Estimates for ideal, clean interfaces

AuZn(110)/CuInS₂(101) by ML-predicted r²SCAN+rVV10 (remark: this method failed a lab check: work of separation) => W_sep 1.1 J/m2
R-3m RbLaS2(10-14) on Pn-3m SiC2N4(110) by ML-predicted r²SCAN+rVV10 => W_sep 0.43 J/m2